# Machine-learning estimates (not first-principles results)

When ScGa/Si (110), with Se segregated at the interface is calculated with ML-r²SCAN with HSE06 band edges (remark: this method failed a lab check), the barrier height Φ_Bn is 0.30 eV.